Output of a DFT surrogate:

KPrS4 in P4/nbm | ML-r²SCAN+rVV10 shifted to the HSE06 gap | coefficient of direct absorption for 589 nm light: 0.0 per μm
SbAsS₄ in P2₁/m, monoclinic | ML-r²SCAN+rVV10 shifted to the HSE06 gap | coefficient of direct absorption for 589 nm light: 3.2 per μm
Ca5Se4S in Immm | ML-r²SCAN+rVV10 shifted to the HSE06 gap | coefficient of direct absorption for 589 nm light: 0.0 per μm
Ba2Gd2NiW2O12 in R-3m | ML-r²SCAN+U shifted to the HSE06 gap | coefficient of direct absorption for 589 nm light: 0.0 per μm
Cs₂KGaCl₆ in Fm3̄m, cubic | ML-r²SCAN+rVV10 shifted to the HSE06 gap | coefficient of direct absorption for 589 nm light: 0.0 per μm
CaTi₄SnGe₂O₁₂ in P4̄2m, tetragonal | ML-r²SCAN shifted to the HSE06 gap | coefficient of direct absorption for 589 nm light: 0.6 per μm
K3RbPd6Se8 in P3m1 | ML-r²SCAN+rVV10 shifted to the HSE06 gap | coefficient of direct absorption for 589 nm light: 11.6 per μm
Fr₃Ba₂NpS₆ in C2/m, monoclinic | ML-r²SCAN+rVV10 shifted to the HSE06 gap | coefficient of direct absorption for 589 nm light: 0.1 per μm